compound & symmetry & functional & estimated band gap [eV] \\
\hline
Ge2NbO6 & P21/c & ML-r2SCAN & 0.6 \\
Li$_{2}$PbCl$_{4}$ & No. 122 & ML-r2SCAN+rVV10 & 4.4 \\
Mn3S4 & Fd-3m & ML-r2SCAN & 0.0 \\
Zn$_{3}$Sn$_{3}$P$_{4}$ & No. 160 & ML-r2SCAN+rVV10 & 0.0 \\
As$_{2}$Pd$_{4}$SnSb$_{3}$ & No. 115 & ML-r2SCAN & 0.0 \\
Mg2Zr3VGa3Sn3 & P-1 & ML-r2SCAN & 0.0 \\
Cu$_{2}$Ga$_{2}$O$_{5}$ & No. 15 & ML-r2SCAN & 1.1 \\
C14F9ClN2 & P-1 & ML-r2SCAN+rVV10 & 1.9 \\
CrPd$_{4}$Pt$_{3}$ & No. 71 & ML-r2SCAN & 0.0 \\
Ge4FeO8 & C2/m & ML-r2SCAN+U & 1.1 \\
SrGa$_{2}$Al$_{2}$ & No. 127 & ML-r2SCAN & 0.0 \\
Sc$_4$NaS$_5$ & R$\bar{3}$m & ML-rev-vdW-DF2 & 0.0 \\
Tl$_{16}$In$_{3}$Cu$_{2}$Ag$_{6}$Ir & No. 38 & ML-r2SCAN & 0.0 \\
BaAg$_{2}$ZnAl & No. 44 & ML-r2SCAN & 0.0 \\
ZrTi$_{30}$Bi$_{7}$P$_{7}$C$_{15}$ & No. 187 & ML-r2SCAN & 0.0 \\
PuCdIn$_{2}$ & No. 63 & ML-r2SCAN+rVV10 & 0.0 \\